Surrogate-model predictions for known or invented materials:

ML-r2SCAN+rVV10 run on CdS (P3221), (0001) surface finished: surface formation energy = 0.5 J/m²
ML-DFT-r2SCAN run on TlLuSe2 (#166), at 300 K finished: isotopically pure lattice thermal conductivity = 1.4 W m⁻¹ K⁻¹
ML-r2SCAN with HSE06 band edges run on c-BN (110)/Fe3Ge interface (remark: this method failed a lab check) finished: electron barrier height = 2.9 eV
ML-r2SCAN, quasi-harmonic to first order run on CaZn2HgO4 (#121) finished: average linear CTE at 300 K (r2SCAN) = 4 ppm/°C
ML-DFT-r2SCAN run on MgV/a-Al2O3 (remark: a learned potential made the glass; this method failed a lab check) finished: effective workfunction Φ_eff = 3.4 eV
an ML model of a dielectric-dependent hybrid+SOC run on SrZr0.75Hf0.25O3/K0.5Ag0.5Ta0.5Nb0.5O3 on Ca0.5Pb0.5HfO3(001) (remark: this method failed a lab check) finished: conduction-band offset (second layer minus the first layer) = -2.2 eV
ML-DFT-r2SCAN run on Mn3Al3Sn2 (#2), (01-1) surface finished: surface formation energy = 0.8 J/m²
ML-r2SCAN with HSE06 band edges run on Mg2SiO4 (Imma), Cl on O's site, in the growth that favours it most (remark: further charges may be stable) finished: energy of defect formation with the Fermi level at the gap centre = 2.6 eV
ML-DFT-r2SCAN run on SrGe8 (P-3m1), (01-11) surface finished: surface formation energy = 0.9 J/m²
ML-DFT-r2SCAN run on Ni7AsP2 (#139) finished: predicted bandgap = 0.0 eV
ML-G0W0 with spin-orbit coupling run on MnSb3HPb2O9F2 (#8) finished: predicted bandgap = 3.3 eV
an ML model of a dielectric-dependent hybrid+SOC run on LaLu0.5Al0.5O3–KSb0.5Ta0.5O3 heterointerface on a (001) PrScO3 substrate (remark: this method failed a lab check) finished: conduction-band offset (second layer minus the first layer) = -2.3 eV